{"formula": "lutetium/aluminum antimonide (001) Schottky contact", "xc": "ML-r2SCAN", "specific interfacial energy [J m-2]": -1.3}
{"formula": "niobium monoboride/F-terminated diamond(110) Schottky contact", "xc": "ML-r2SCAN", "specific interfacial energy [J m-2]": -2.4}
{"formula": "cobalt monosilicide/InGaP2(110) Schottky contact", "xc": "ML-r2SCAN", "specific interfacial energy [J m-2]": 1.7}
{"formula": "ruthenium aluminide/3C-SiC(001) Schottky contact", "xc": "ML-r2SCAN", "specific interfacial energy [J m-2]": 1.8}
{"formula": "HfIr3/beryllium telluride (001) Schottky contact", "xc": "ML-r2SCAN", "specific interfacial energy [J m-2]": 1.0}
{"formula": "cobalt/aluminum nitride (10-10) Schottky contact", "xc": "ML-r2SCAN", "specific interfacial energy [J m-2]": 3.4}
{"formula": "Pd3P/AlGaAs2(110) Schottky contact", "xc": "ML-r2SCAN", "specific interfacial energy [J m-2]": 0.5}
{"formula": "YRh5/Ga2AsP(001) Schottky contact", "xc": "ML-r2SCAN", "specific interfacial energy [J m-2]": -1.0}
{"formula": "HfNi2Ga/indium phosphide (001) Schottky contact", "xc": "ML-r2SCAN", "specific interfacial energy [J m-2]": 0.2}
{"formula": "Ba on CdSe(10-10)", "xc": "ML-r2SCAN", "specific interfacial energy [J m-2]": -4.2}
{"formula": "Sc2Sb/InGaAs2(001) Schottky contact", "xc": "ML-r2SCAN", "specific interfacial energy [J m-2]": -0.8}
{"formula": "HfSn/6H-SiC(000-1) Schottky contact", "xc": "ML-r2SCAN", "specific interfacial energy [J m-2]": 1.3}